Approximate values: calculated results with some random noise added.

Note on the carbon–vacancy pair moving on the oxygen sublattice in polar orthorhombic hafnium oxide (Pca2_1, doubly negative): upper bound on the migration barrier (within the (1 0 0) plane) with approximate r²SCAN is about 2.55 eV.
The segregation energy (from the interior of Ge) obtained with approximate r²SCAN for the GaAs/Ge(001) heterojunction with H incorporated interstitially at the interface (1.55×10¹⁴ atoms/cm²) (remark: another sort of site lies lower) is about -0.2 eV.
System: the Ru(21-30) GB with O_i at site 1; functional: approximate r²SCAN (VASP, on a learned potential's structure, cutoff ev: 450, mesh ang: 32, semicore: True); segregation energy per defect: about -2.22 eV.
The approximate r²SCAN+rVV10 with HSE06 band edges number for the electron barrier of a hexagonal Sr(0001) contact on monoclinic HfSe3(001) (remark: this method failed a lab check: a barrier's change between two metals on one substrate) is -0.09 eV.
Next is a tetragonal FePt(101) contact on monoclinic SrGa4O7(100) (remark: this method failed a lab check: a barrier's change between two metals on one substrate), where approximate r²SCAN+rVV10 with HSE06 band edges puts the hole barrier at 2.96 eV.
Entry for Ti migration by the interstitial mechanism in YOF (R-3m, rhombohedral, charge +4) (remark: r2SCAN's barrier changed by +0.55 eV from the smaller supercell to the larger, so it may not be converged in the cell's size; In r2SCAN a form with the displaced host atom further from the guest, or the host further rearranged, lies up to 0.8 eV below the lowest compact form; In r2SCAN the search met a form with two or more host atoms on other elements' sites, 3.5 eV under the path's top; The r2SCAN search in 96 sites also met a path whose top is at only about 2.0 eV): approximate r²SCAN migration barrier (within the (0 0 1) plane) = 2.40 eV.
In the case of rhombohedral Ga2O3(01-12) with a rhombohedral Ba3P2O8(0001) overlayer, the work of separation from approximate r²SCAN+rVV10 is 0.72 J/m².
The approximate HSE result for the binding energy (positive if they attract) (between neutral defects) of an yttrium substitutional on hafnium next to a titanium substitutional on hafnium in monoclinic hafnium oxide (P2_1/c) is about 0.26 eV.
With exchange and correlation described by approximate r²SCAN with HSE06 band edges, the hole barrier for Ti3SiC2 on InP(110) (remark: this method failed a lab check: a barrier's change between two contacts on one III–V crystal; this method failed a lab check: a barrier's change between two nitrides or other such compounds on Si or Ge) is 1.03 eV.
Density functional theory with approximate HSE puts the binding energy (positive if they attract) (between neutral defects) for a vacant aluminum site next to a hafnium substitutional on aluminum in rhombohedral lanthanum aluminate at about 4.4 eV.
Applied to an interfacial Tl_Ge or Tl_Si defect in the Si0.75Ge0.25/Si(110) heterostructure (0.6×10¹⁴ atoms/cm²) (remark: the alloy is an ordered stand-in), approximate r²SCAN gives the segregation energy (from the interior of Si0.75Ge0.25) as 0.05 eV.
